Rough figures, taken from calculations and perturbed at random.

If you need the metastable transition level above valence band (+1/0) for the Al-N pair (Al_Sc–N_O) in cubic Sc2O3 (Ia-3), approximate DFT (r2SCAN) gives about 1.3 eV.
The approximate DFT (r2SCAN) data give the metastable transition level above valence band (-5/-6) for the C-N pair (C_Al–N_O) in alpha-Al2O3 (R-3c) (remark: C_Al–N_O(-6) can rearrange into a lower defect; C_Al–N_O(-6) has rearranged away from the named sites; some electrons of C_Al–N_O(-6) may be the host's own; C_Al–N_O(-6) may not be converged; the host may rearrange around C_Al–N_O(-6)) as 7.41 eV.
Entry for the C-Ti pair (C_O–Ti_In) in bixbyite In2O3: approximate hybrid DFT (HSE06) metastable transition level above valence band (+3/+2) = 2.2 eV.
The approximate hybrid DFT (HSE06) result for the metastable transition level above valence band (+5/+4) of the C-Lu pair (C_O–Lu_Hf) in monoclinic HfO2 (remark: the host may rearrange around C_O–Lu_Hf(+5); C_O–Lu_Hf(+5) may not be converged) is 2.7 eV.
Within approximate hybrid DFT (HSE06), the metastable transition level above valence band (-1/-2) for the In-Sn pair (In_Hf–Sn_Hf) in monoclinic HfO2 comes to about 4.98 eV.
Next is an O-on-N substitution in beta-Si3N4 (remark: the host may rearrange around O_N(-3); some electrons of O_N(-3) may be the host's own), where approximate hybrid DFT (HSE06) puts the metastable transition level above valence band (-2/-3) at about 4.15 eV.
Note that the approximate hybrid DFT (HSE06) metastable transition level above valence band (+2/+1) for N on O's site next to a vacancy of O in monoclinic HfO2 (P21/c) is 1.01 eV.
The metastable transition level above valence band (-2/-3) obtained with approximate DFT (r2SCAN) for the P-O pair (P_Si–O_i) in beta-Si3N4 (P63/m) (remark: the host may rearrange around P_Si–O_i(-3)) is 3.14 eV.
In approximate hybrid DFT (HSE06), the metastable transition level above valence band (+1/0) associated with the Si-Si pair (Si_Al–Si_Al) in alpha-Al2O3 (R-3c) is 6.0 eV.
Approximate DFT (r2SCAN) metastable transition level above valence band (-1/-2) for Si on C's site next to Sn on C's site in C (Fd-3m) (remark: Si_C–Sn_C(-2) may not be converged): about 3.21 eV.
The metastable transition level above valence band (+3/+2) for the O-vacancy pair (O_C–V_C) in 4H-SiC, according to approximate hybrid DFT (HSE06), is about 0.23 eV.
If approximate DFT (r2SCAN) is used for the Ga-Ga pair (Ga_Sn–Ga_Sn) in α-SnO (P4/nmm), the resulting metastable transition level above valence band (-1/-2) is about 0.03 eV.
Note on an oxygen divacancy (V_O–V_O) in HfZrO4 (Pc, atomically ordered alloy): metastable transition level above valence band (-1/-2) with approximate hybrid DFT (HSE06) is 4.93 eV.
In the case of the C-F pair (C_O–F_i) in baddeleyite (ZrO2) (remark: C_O–F_i(-1) can rearrange into a lower defect; the host may rearrange around C_O–F_i(-1); C_O–F_i can rearrange into a lower defect), the metastable transition level above valence band (-1/-2) from approximate hybrid DFT (HSE06) is about 4.8 eV.
Evaluating the metastable transition level above valence band (+4/+3) for the C-La pair (C_O–La_Al) in alpha-Al2O3 (remark: C_O–La_Al(+4) may not be converged; the host may rearrange around C_O–La_Al(+4)) with approximate DFT (r2SCAN) gives 0.96 eV.
